A fitted model's guesses for materials that may not exist:

compound & symmetry & method & α$_{el}$ [Å³ per formula unit] \\
\hline
Hf3Ti4TlI18F3 & P-3m1 & ML-DFT-HSE06 & 85 \\
Cs3Mo2O8 & P1 & ML-r2SCAN+U and HSE06 & 25.3 \\
monoclinic LuAgHPO$_{3}$ & C2 & ML-r2SCAN and r2SCAN+rVV10 & 11.1 \\
orthorhombic Y$_{2}$Al$_{2}$In$_{2}$Te$_{4}$S$_{5}$ & Cmc2$_{1}$ & ML-r2SCAN and r2SCAN+rVV10 & 60.8 \\
tetragonal SrEr$_{2}$Al$_{2}$O$_{7}$ & I4/mmm & ML-DFT-HSE06 & 14.3 \\
monoclinic Na(PF$_{4}$)$_{2}$ & C2/m & ML-DFT-HSE06 & 9.4 \\
rhombohedral Sr$_{4}$PtO$_{6}$ & R$\bar{3}$c & ML-DFT-r2SCAN & 20.4 \\
Ba2Mn2IrWO12 & P21 & ML-DFT-HSE06 & 34.1 \\
cubic CaSc$_{2}$O$_{4}$ & Fd$\bar{3}$m & ML-DFT-r2SCAN & 10.5 \\
VFe17Ge9O41 & Imma & ML-r2SCAN+U and HSE06 & 50.5 \\
monoclinic BaAgScSe$_{3}$ & P2$_{1}$/m & ML-DFT-r2SCAN & 25.3 \\
monoclinic Ca$_{6}$ZnNb$_{2}$O$_{12}$ & C2/m & ML-DFT-HSE06 & 32.1 \\
orthorhombic Ga$_{2}$GeO$_{5}$ & Pnma & ML-DFT-HSE06 & 9.5 \\
triclinic CsNaZr$_{2}$V$_{2}$F$_{14}$ & P$\bar{1}$ & ML-DFT-HSE06 & 21.9 \\
KHC4S4Br2 & P21/c & ML-DFT-r2SCAN & 27.0 \\
orthorhombic BaCaMnS$_{3}$ & Pnma & ML-DFT-HSE06 & 19.7 \\
orthorhombic RuMg$_{2}$O$_{4}$F$_{2}$ & Pnma & ML-r2SCAN+U and HSE06 & 11.2 \\
triclinic Na$_{2}$S$_{2}$O$_{8}$ & P$\bar{1}$ & ML-DFT-r2SCAN & 6.08 \\
SrGdAl3O7 & Cmm2 & ML-DFT-HSE06 & 14.9 \\
triclinic KGd(SO$_{4}$)$_{2}$ & P$\bar{1}$ & ML-r2SCAN and HSE06 & 13.1 \\
monoclinic ZnAl$_{2}$Br$_{8}$ & C2/m & ML-r2SCAN and r2SCAN+rVV10 & 32.8 \\
monoclinic BiSiBO$_{5}$ & C2/c & ML-DFT-HSE06 & 10.0 \\
triclinic AgS & P1 & ML-r2SCAN and r2SCAN+rVV10 & 8.4 \\
hexagonal Li$_{8}$TiS$_{6}$ & P6$_{3}$cm & ML-r2SCAN and r2SCAN+rVV10 & 32.1 \\